Values estimated by a neural network (not first-principles results)

* amorphous 60.8SiO<sub>2</sub>·17Na<sub>2</sub>O·22.2ZrO<sub>2</sub>: ML-r2SCAN+rVV10 (remark: a learned potential made the glass) Young's modulus 63 GPa
* MnAs<sub>2</sub>O<sub>4</sub> (space group P2<sub>1</sub>/c): ML-r2SCAN+U modulus of rigidity (G) 15.9 GPa
* TmPtIn (space group P-62m): ML-r²SCAN intraband plasma energy at the r2SCAN level 3.96 eV
* TaV3SiTe4 (space group Ama2), Te migration by the vacancy mechanism, charge: -2, path: the easiest: ML-r2SCAN+rVV10 on a learned potential's paths diffusion energy barrier 1.26 eV
* largely disordered RuSc on amorphous Al2O3: ML-r²SCAN (remark: a learned potential made the glass; this method failed a lab check) effective work function of the metal on the dielectric 3.56 eV
* MgY/diamond(001): ML-r2SCAN with HSE06 band edges (remark: this method failed a lab check) Φ<sub>Bn</sub> 4.44 eV
* (001) Al<sub>5</sub>Ta<sub>3</sub>O<sub>15</sub> surface (space group C2/c): ML-r²SCAN VBM depth below vacuum 7.35 eV
* Dy<sub>2</sub>ScFeO<sub>6</sub> (space group P2<sub>1</sub>): ML-r²SCAN formation energy from the elements -3.36 eV/atom
* BaSnO3/K0.5Ag0.5TaO3 on LaScO3(001): an ML model of a dielectric-dependent hybrid + spin-orbit coupling (remark: this method failed a lab check) CBM of K<sub>0.5</sub>Ag<sub>0.5</sub>TaO<sub>3</sub> relative to BaSnO<sub>3</sub> 0.68 eV
* AgMg(110) on B-terminated MoB<sub>2</sub>(0001) (rhombohedral MoB<sub>2</sub> structure): ML-r2SCAN+rVV10 (remark: this method failed a lab check) ideal work of separation (W<sub>sep</sub>) 2.58 J m-2
* TiTaC (space group P-3m1), (0001) surface: ML-RPBE energy of sulfur adsorption with the revised Perdew–Burke–Ernzerhof (RPBE) functional -3.36 eV
* RbNaUS4 (space group Cmcm): ML-HSE predicted band gap E<sub>g</sub> 1.32 eV
* Cr6MoW2O15 (space group P3m1): ML-r2SCAN+rVV10 predicted band gap E<sub>g</sub> 0.68 eV
* Ag(111)/ML PtS<sub>2</sub>: ML-r2SCAN+rVV10 unrelaxed work of adhesion 0.89 J m-2
* KNb<sub>0.5</sub>Ta<sub>0.5</sub>O<sub>3</sub>/Pb<sub>0.5</sub>Ba<sub>0.5</sub>ZrO<sub>3</sub> interface (substrate: Y<sub>0.5</sub>Bi<sub>0.5</sub>ScO<sub>3</sub>(001)): an ML model of a dielectric-dependent hybrid + spin-orbit coupling (remark: this method failed a lab check) CBM of Ba<sub>0.5</sub>Pb<sub>0.5</sub>ZrO<sub>3</sub> relative to KTa<sub>0.5</sub>Nb<sub>0.5</sub>O<sub>3</sub> 1.48 eV
* Ba<sub>2</sub>Na<sub>5</sub>Si<sub>3</sub>P<sub>7</sub> (space group Fmmm): ML-r²SCAN clamped-ion permittivity ε<sub>∞</sub> computed with the r2SCAN functional 6.83
* ordered YTa<sub>0.5</sub>Nb<sub>0.5</sub>Si (space group P-4m2): ML-PBEsol + spin-orbit coupling ρ(300 K) 35.8 μΩ cm
* (001) Mn<sub>8</sub>Se surface (space group Fmm2): an ML model of the study of adsorption in HSE06+D4 (starting from r2SCAN's structures) Cl adsorption energy (HSE06+D4) -1.80 eV
* CoBe6 (space group R-3), (01-12) surface: ML-r²SCAN E<sub>vac</sub> − E<sub>F</sub> 4.66 eV
* Pd<sub>7</sub>Se<sub>4</sub>(100) grown on Mo<sub>2</sub>C(111): ML-r2SCAN+rVV10 (remark: this method failed a lab check) separation work 3.68 J m-2
* Al<sub>12</sub>Ga<sub>11</sub>Ge<sub>2</sub>P<sub>23</sub> (space group Pmm2): ML-r2SCANh predicted band gap E<sub>g</sub> 1.14 eV
* Hf<sub>5</sub>Te<sub>5</sub>S<sub>16</sub> (space group R-3m): ML-r²SCAN predicted band gap E<sub>g</sub> 0.00 eV
* W(110) on TaN-ended TaN(0001) (ε-TaN structure): ML-r2SCAN+rVV10 (remark: this method failed a lab check) ideal work of separation (W<sub>sep</sub>) 3.99 J m-2
* amorphous 89TeO<sub>2</sub>·11WO<sub>3</sub>: ML-r2SCAN+rVV10 (remark: a learned potential made the glass) density 5.78 g/cc